Surrogate-model predictions

| Crystal | Space group | Case | Functional | Migration barrier [eV] |
|---|---|---|---|---|
| SiC | F-43m | Ti migration by the interstitial mechanism, 3C, charge +3 | surrogate DFT-r2SCAN | 2.77 |
| monoclinic HfO$_{2}$ | - | Ni–vacancy pair moving on the Hf sublattice, +2 charge state | ML-estimated DFT-HSE06 | 3.09 |
| BeO | P63mc | Ge migration by the interstitial mechanism, wurtzite, charge 0 | ML-estimated DFT-r2SCAN | 0.87 |
| ZnO | P63mc | Ru migration by the interstitial mechanism, wurtzite, charge +4 | estimated DFT-r2SCAN | 1.53 |
| GeO2 | P42/mnm | S migration by the interstitial mechanism, rutile, charge +2 | estimated DFT-r2SCAN | 1.48 |